# A fitted model's guesses for known or invented materials

ThFe4La11N20 (P422) was studied in ML-r²SCAN, where its E_coh equals 5.74 eV/atom. N10H12O2S4Mo (P-1) was studied in ML-r²SCAN+rVV10 shifted to the HSE06 gap, where its birefringence at 589 nm equals 0.51. CsAsF6 (caesium hexafluoroarsenate) (R-3) was studied in ML-r²SCAN, where its vib. free energy (200 K) equals 32.7 meV per atom. Within ML-r²SCANh, ReCd15O8Se8 (C2) is found to have a cell volume per atom of 21.4 Å^3/atom.